Neither calculated nor measured, every value below is a machine-learned model's estimate of what the named method would find. Some random noise has been added.

In ML-predicted r²SCAN+rVV10, the interfacial work of separation associated with the Cu(111)/Ga2O3(100) (β-gallia type) junction incorporating 5.7 atoms/nm² of carbon (remark: this method failed a lab check: a work of adhesion's change between two substrates) is 0.3 J/m2.
At the ML-predicted DFT-r2SCAN level, the relaxed separation energy per unit area for an interface holding 4.1e14 aluminum atoms per square centimetre between Co(0001) and Al-terminated 211 MAX-type Ti2AlC(0001) (remark: not checked against measurements) is 3.7 J/m2.
The entry for the Pt(111)-on-CuAl2-type Ni2B(101) interface carrying boron at a dose of 3.1e14 cm^-2 (remark: not checked against measurements) records the ML-predicted DFT-r2SCAN work of separation (relaxed separated slabs minus the joined interface, per unit area, with the impurity on its preferred side) as 3.5 J/m2.
Modelling the Ir(001)/TiO2(100) (rutile type) interface with boron at a dose of 2.5e14 cm^-2 (remark: this method failed a lab check: a work of adhesion's change between two substrates) with ML-predicted r²SCAN+rVV10, one finds that the relaxed separation work (lower of the values for leaving the impurity on the film or on the substrate) is 1.0 J/m2.
The ML-predicted r²SCAN+rVV10 work of separation for AgMg(110) deposited over 5.6 atoms of silicon per square nanometre on Mg-terminated aluminium diboride-type MgB2(0001) (remark: this method has passed no lab check, and failed one on pairs that react) is 2.0 J/m2.
This section concerns a layer of Os(0001) on a substrate of Ga2O3(100) (β-gallia type) with 8.5e14 fluorine atoms per square centimetre sandwiched between them (remark: this method failed a lab check: a work of adhesion's change between two substrates), whose separation energy per unit area (after relaxation, impurity kept on the side that minimizes the energy) in ML-predicted r²SCAN+rVV10 is 0.62 J/m2.
The work of adhesion (energy per area to part the interface into relaxed surfaces, leaving the impurity where the energy is lower) that ML-predicted DFT-r2SCAN assigns to the interface between Pt(001) and monoclinic tungsten trioxide-type WO3(010) containing phosphorus at a coverage of 0.38 ML (remark: not checked against measurements) is 0.3 J/m2.
In this work, the work of separation after relaxation for Pd-terminated delafossite-type PdCoO2(0001) covered first with an amount of hydrogen equivalent to 0.91 ML and then with Pt(001) (remark: this method has passed no lab check, and failed one on pairs that react) at the ML-predicted r²SCAN+rVV10 level is 3.70 J/m2.
As for wurtzite-type AlN(11-20) covered first with 7.5 chlorine atoms per square nanometre and then with Sb(0001) (remark: not checked against measurements), the work of separation (relaxed, with the impurity staying on whichever surface gives the lower energy) with ML-predicted DFT-r2SCAN comes out at 0.20 J/m2.
The ML-predicted DFT-r2SCAN prediction for the film-substrate work of separation (including relaxation, with the impurity remaining on the surface where it is more stable) of the Pb(001)/C40-type TaSi2(11-21) interface with 0.60 ML of fluorine (remark: not checked against measurements) is 0.5 J/m2.
Modelling the W(110)/MnP-type PtSi(111) boundary decorated with 0.17 ML of phosphorus (remark: not checked against measurements) with ML-predicted DFT-r2SCAN, one finds that the relaxed work of separation (impurity left on the energetically preferred surface) is 2.6 J/m2.
Checked the ML-predicted r²SCAN+rVV10 relaxed separation work for Ir(001) on TiO2-terminated cubic perovskite-type BaTiO3(001) with 1.6 carbon atoms per square nanometre where the two meet (remark: this method failed a lab check: a work of adhesion's change between two substrates) and got 1.89 J/m2.
For a film of V(110) on lithium niobate-type LiTaO3(10-10) with 1.2e15 atoms/cm² of titanium at the interface (remark: this method failed a lab check: a work of adhesion's change between two substrates), the relaxed film-substrate work of separation at the ML-predicted r²SCAN+rVV10 level of theory is 2.8 J/m2.
